Machine-learning estimates, not calculations

ML-predicted HSE06 gives a single Sc atom replacing Hf immediately neighbouring an interstitial Mn atom in monoclinic HfO2 (space group P21/c) (remark: shallow levels aren't counted) a transition level for +2/+1 relative to the VBM of 2.26 eV.